ML-DFT (r2SCAN) gives monoclinic Hf2Fe3 (C2/m) a total DOS at the Fermi energy of 0.64 per eV per atom.

ML-DFT (r2SCAN) predicts that ScIr4Al3 (P4/mmm) has an optical reflectivity R at 550 nm of 45.6 %.

ML-DFT (r2SCAN) gives the (211) surface of TbMn4In8 (I4/mmm) a tensile surface stress τ averaged over in-plane directions of 1.19 N/m.

ML-DFT (r2SCAN) predicts that monoclinic Ti2Pt3Ga (P2/m) has a real part of the dielectric function at 633 nm of 3.1.

ML-r2SCAN with HSE06 band edges predicts that Hf_La in tetragonal lanthanum copper oxysulfide (LaCuOS) (P4/nmm) (under the most favorable growth conditions for the defect) (remark: further charges may be stable) has a formation energy in the -1 charge state with the Fermi level at the valence band maximum of 4.00 eV.

ML-DFT (r2SCAN) predicts that monoclinic Mg8PdZn3 (P2) has a bulk modulus of 54 GPa.

ML-DFT (r2SCAN) gives Na5Sc3Al2Si5O20 (Pm) a R (below E_g) of 0.0654.

ML-DFT (r2SCAN) predicts that the (111) surface of Pd2ZrSi (Fm-3m) has a tensile surface stress τ averaged over in-plane directions of 1.96 N/m.

ML-DFT (r2SCAN) predicts that orthorhombic BaYb2S4 (Pnma) has a formation energy with SOC of -2.26 eV per atom.

ML-r2SCAN+rVV10 predicts that rhombohedral Sr2TeS (R-3m) has an elastic constant C33 of 76 GPa.

ML-r2SCAN+rVV10 gives orthorhombic cesium magnesium bromide (CsMgBr3) (Pnma) a Θ_D from the first moment of the phonon DOS of 213 K.

ML-r2SCAN+U and HSE06 gives orthorhombic K2Co4Bi6O15 (Cmce) an IR intensity of the most intense mode of 3212 km/mol.